RaZnMo2O8 (P-3m1), (0001) surface, from the bulk band edges
functional: ML-HSE06 hybrid DFT
IP: 7.1 eV